ML-r2SCAN+rVV10 with HSE06 band edges gives Im-3m W(100) deposited on P42/mnm RuIn3(100) (remark: this method failed a lab check) an n-type barrier height of 0.21 eV.
ML-r2SCAN+rVV10 with HSE06 band edges predicts that Pm-3m CuAu3(110) on R-3m NaInO2(10-14), fit 2 (remark: this method failed a lab check) has an n-type barrier height of 0.77 eV.
ML-r2SCAN+rVV10 with HSE06 band edges predicts that I4/mmm WSi2(001) deposited on Fm-3m RbBr(100) (remark: this method failed a lab check) has an n-type barrier height of 2.65 eV.
ML-r2SCAN+rVV10 with HSE06 band edges predicts that P63mc MoN(10-10) deposited on Fm-3m K2O(111) (remark: this method failed a lab check) has an n-type barrier height of 2.45 eV.
ML-r2SCAN+rVV10 with HSE06 band edges predicts that Immm Ti3B4(001) deposited on P21/c LaTaO4(001) (remark: this method failed a lab check) has an n-type barrier height of 0.71 eV.
ML-r2SCAN+rVV10 with HSE06 band edges gives P4/mbm Ta3B2(110) deposited on Pnma CaTiO3(010) (remark: this method failed a lab check) an n-type barrier height of 0.39 eV.
ML-r2SCAN+rVV10 with HSE06 band edges predicts that Fm-3m Rh(111) on I-42d AgInSe2(110) (remark: this method failed a lab check) has an n-type barrier height of -0.32 eV.
ML-r2SCAN+rVV10 with HSE06 band edges gives Pm-3m ZrRu(100) deposited on F-43m BP(110), fit 4 (remark: this method failed a lab check) an n-type barrier height of 1.22 eV.